# Machine-learning estimates for known or invented materials (not calculations)

Calculations on LiMgAl₃P₄ (Pmn2₁) with ML-DFT-r2SCAN yield a shear modulus of 40 GPa. With ML-DFT-r2SCAN, we obtain for LaDyC₂Cl₂O₆ (Cc) a shear modulus of 34 GPa.